Rough figures, taken from calculations and perturbed at random.

Based on approximate HSE06, the partitioning energy (bulk Si minus bulk Si₀.₇₅Ge₀.₂₅) for C substituting for Ge or Si at the Si/Si₀.₇₅Ge₀.₂₅(001) interface (2D concentration of 1.66×10¹⁴ atoms per cm²) (remark: the alloy is an ordered stand-in) is estimated at -0.04 eV.
As for the complex formed by N at the O position and Ca at the Hf position (N_O–Ca_Hf) in monoclinic HfO₂ (#14), the ε(0/2-) − E_v with approximate HSE06 comes out at 2.47 eV.
According to approximate r2SCAN+rVV10 with HSE06 band edges, the conduction band step from WSi₂N₄ to CaI₂ for 1L-CaI₂/1L-WSi₂N₄ equals 0.2 eV.
The approximate r2SCAN prediction for the E_seg (from bulk Si) of O as an interstitial at the interface of Si0.75Ge0.25 on Si(001) (0.84×10¹⁴ per cm²) (remark: the alloy is an ordered stand-in; a nearly equal site gives another shift) is about -0.1 eV.
Note on WS2 on SnSb2Te4 (remark: this method failed a lab check: barrier for holes): valence band step from WS₂ to SnSb₂Te₄ with approximate r2SCAN+rVV10 with HSE06 band edges is 0.50 eV.
